Estimates, from a fitted model

For each compound: ML-estimated highest phonon frequency ω_max [cm⁻¹]; ML-estimated compression modulus [GPa]; ML-estimated rigidity modulus [gigapascals]; ML-estimated Debye temperature [K]
NiO16Pb2V4W, 990 73 37 336
B4LaNd3O12, 1300 132 52 454
Cu2MgMoO6, 920 70 32 363
K3NO3W, 1100 28.8 13 232
CuGeSe3, 290 33.2 16 202
Cl6GeNa2, 350 14.4 6.5 197
Mn0.4Fe0.6CO3, 1400 109 43 497
Br7GaTe, 280 9.8 5.6 121